# Machine-learning estimates (not simulated directly)

With ML-r²SCAN+rVV10 with HSE06 band edges, we obtain for Fm-3m Au(110) on Fm-3m CrN(100) (remark: this method failed a lab check) an n-type barrier height of 0.54 eV.
With ML-r²SCAN+rVV10 with HSE06 band edges, we obtain for Pm-3m ScPt3(100) on Pm-3m Na3OCl(100), fit 2 (remark: this method failed a lab check) an n-type barrier height of 0.48 eV.
With ML-r²SCAN+rVV10 with HSE06 band edges, we obtain for Imm2 Cu₂GeTe₃(010) on P2₁/c LaVO₄(010) (remark: this method failed a lab check) an n-type barrier height of 1.28 eV.
With ML-r²SCAN+rVV10 with HSE06 band edges, we obtain for P6₃/mmc Cr₂AlC(0001) on I4/mmm Sr₃Ti₂O₇(001) (remark: this method failed a lab check) an n-type barrier height of 0.20 eV.